| Formula | Symmetry | Case | Functional | Remark | Result |
|---|---|---|---|---|---|
| GeSi2Se6 | C2/c, monoclinic | - | ML-DD-r2SCANH with spin-orbit coupling | - | estimated Eg 2.4 eV |
| ordered ZrSe0.5S1.5 | Imm2, orthorhombic | (011)-oriented surface, from the bulk band edges | ML-DFT-HSE06 | - | IP 6.5 eV |
| ordered Ge0.1875Si0.8125 | P1, triclinic | rhodium incorporated on the germanium sublattice | an ML model of the study of a defect (r2SCAN, against HSE06's band edges) | further charges may be stable | mid-gap defect formation energy in the most favourable chemical-potential limit 2.5 eV |
| SrTeO3 | P2_1/m, monoclinic | lithium incorporated on the strontium sublattice | ML-r2SCAN with HSE06 band edges | further charges may be stable | transition level ε(-1/0) measured from the VBM 1.1 eV |
| CsWSbO6 | Ima2, orthorhombic | - | ML-DFT-HSE06 | - | estimated Eg 4.4 eV |
| NbRh on H-terminated diamond(001) | - | - | ML-r2SCAN with HSE06 band edges | this method failed a lab check | Schottky barrier to the conduction band 4.5 eV |
| Mn6CrO7 | P42/mmc | - | ML-DFT-r2SCAN | - | bulk elastic modulus 121 GPa |
| Ta2Pd3Te5 | Cm, monoclinic | - | ML-r2SCAN+rVV10 | - | ωp 1.0 eV |